{"compound": "Sr2Cd2As2S", "space_group": "R-3m", "method": "ML-r2SCAN+rVV10", "Young's modulus of elasticity [GPa]": 83}
{"compound": "tetragonal AuZn2Bi", "space_group": "P4/mmm, tetragonal", "method": "ML-r2SCAN+rVV10", "Young's modulus of elasticity [GPa]": 35.0}
{"compound": "rhombohedral SrLa3Ga20Co2Ni2", "space_group": "R3m, rhombohedral", "method": "ML-r²SCAN", "Young's modulus of elasticity [GPa]": 123}
{"compound": "rhombohedral FeNbC2", "space_group": "R-3m, rhombohedral", "method": "ML-r2SCAN+rVV10", "Young's modulus of elasticity [GPa]": 421}
{"compound": "monoclinic La2Pt2In3", "space_group": "C2/m, monoclinic", "method": "ML-r²SCAN", "Young's modulus of elasticity [GPa]": 77}
{"compound": "C2MnS4", "space_group": "I-4", "method": "ML-r2SCAN+rVV10", "Young's modulus of elasticity [GPa]": 30.9}
{"compound": "monoclinic Cu2ZnSiS4", "space_group": "C2/m, monoclinic", "method": "ML-r2SCAN+rVV10", "Young's modulus of elasticity [GPa]": 95}
{"compound": "orthorhombic SnV2O4F2", "space_group": "Pnma, orthorhombic", "method": "ML-r2SCAN+U", "Young's modulus of elasticity [GPa]": 151}